Values estimated by a neural network for possibly hypothetical materials (not calculations)

the silver cadmium tin telluride Ag2CdSnTe4 (space group I-4) (temperature: 300) was studied in ML-r2SCAN meta-GGA, where its average lattice thermal conductivity κ_L at 300 K without isotope scattering (Boltzmann transport equation, r2SCAN) equals 1.2 W/m·K.
Within ML-r2SCAN meta-GGA, the silver magnesium gallium selenide AgMg2GaSe4 (space group P1) (300 K) is found to have an isotopically pure lattice thermal conductivity of 1.9 W/m·K.
the calcium beryllium titanium oxide Ca4Be3Ti3O13 (space group P-43n) (temperature: 300) was studied in ML-r2SCAN meta-GGA, where its average lattice thermal conductivity κ_L at 300 K without isotope scattering (Boltzmann transport equation, r2SCAN) equals 5 W/m·K.
neodymium aluminate (NdAlO3) (space group Pnma) (300 K) was studied in ML-r²SCAN+U, where its isotopically pure lattice thermal conductivity equals 9 W/m·K.
Si13As9 (space group P2/m) was studied in ML-r²SCAN+D4, where its average lattice thermal conductivity κ_L at 300 K without isotope scattering (Boltzmann transport equation, r2SCAN) equals 24 W/m·K.
Within ML-r2SCAN meta-GGA, the copper cesium gallium oxide Cu2CsGaO4 (space group P-3m1) (300 K) is found to have an isotopically pure lattice thermal conductivity of 6 W/m·K.
Within ML-r²SCAN+rVV10, KSrIn2AsSe3 (space group Pmma) (temperature: 300) is found to have an average lattice thermal conductivity κ_L at 300 K without isotope scattering (Boltzmann transport equation, r2SCAN) of 1.8 W/m·K.
Within ML-r2SCAN meta-GGA, BaPb2O5 (space group Cmce) is found to have an average lattice thermal conductivity κ_L at 300 K without isotope scattering (Boltzmann transport equation, r2SCAN) of 2.0 W/m·K.
Bi2SF4 (space group Cm) (at 300 K) was studied in ML-r2SCAN meta-GGA, where its isotopically pure lattice thermal conductivity equals 1.2 W/m·K.
Within ML-r2SCAN meta-GGA, the silver cadmium aluminum telluride AgCdAlTe3 (space group Cm) is found to have an average lattice thermal conductivity κ_L at 300 K without isotope scattering (Boltzmann transport equation, r2SCAN) of 1.9 W/m·K.
Within ML-r2SCAN meta-GGA, the palladium platinum selenide PdPtSe2 (space group I4122) (temperature: 300) is found to have an average lattice thermal conductivity κ_L at 300 K without isotope scattering (Boltzmann transport equation, r2SCAN) of 17 W/m·K.
ordered LiInTe0.5S1.5 (space group P21) (300 K) was studied in ML-r2SCAN meta-GGA, where its isotopically pure lattice thermal conductivity equals 4 W/m·K.